Estimates for ideal, clean interfaces

Crystal; Method; Remark; Work of separation [J/m²]
Pm-3m HfRu(100) on P63mc BeO(11-20); surrogate r²SCAN+rVV10; this method failed a lab check: work of separation; 2.24
MoC(11-20)/BaNiF6(11-20); surrogate r²SCAN+rVV10; this method failed a lab check: work of separation; 2.62